At the ML-r2SCAN+D3 level, a-GeSbSeS (atomic ratio Ge:Sb:Se:S = 20:5:22:53) (remark: a learned potential made the glass) shows a predicted E_gap (excl. tail states) of 2.08 eV. At the ML-HSE06 level, a-Si–Sc–Ti–Ta–O–N (25.3 at.% Si, 5.3 at.% Sc, 2.5 at.% Ti, 2.1 at.% Ta, 57.1 at.% O and 7.8 at.% N) (remark: a learned potential made the glass) shows a predicted bandgap energy with band tails included of 4.01 eV. According to ML-r2SCAN+D3, a-GaSbSe (atomic ratio Ga:Sb:Se = 67:26:7) (remark: a learned potential made the glass) has a predicted E_gap (excl. tail states) of 1.37 eV. At the ML-HSE06 level, amorphous Sb8Si5Te64S23 (remark: a learned potential made the glass) shows a predicted E_gap (excl. tail states) of 1.38 eV.